Estimates, from a fitted model

This thesis concerns In4S3Si, which has an ML-estimated IP of 5.3 electron volts.